## Ti5In4Ga (P4/m), (121) surface
ML-r2SCAN+D4 results
surface energy σ: 1.42 J m⁻²

## Si–As–Se–S glass (17 at.% Si, 16 at.% As, 51 at.% Se and 16 at.% S)
an ML model of a learned potential results
ρ_mass: 3.24 g/cm3